Neural-network predictions for possibly hypothetical materials.

I-4 ZnGa2Se4(001) on F-43m GaAs(110); ML-r2SCAN+rVV10; interface dipole barrier 0.14 eV
trigonal Te (10-10) on pyrochlore Gd2Sn2O7 (110); ML-r2SCAN+rVV10; interface dipole barrier 0.19 eV
tetragonal ZnGa2Te4 (100) on cubic K2PdCl6 (111); ML-r2SCAN+rVV10; interface dipole barrier -0.64 eV
P63/mmc Mo2GaC(0001) on Pnma Cs2S(100); ML-r2SCAN+rVV10; interface dipole barrier 2.40 eV